formula & space group & theory & ΔE$_{f}$ [eV/atom] \\
\hline
LaMg10TaAl5Ni4 & P-4m2 & ML-r2SCAN & -0.18 \\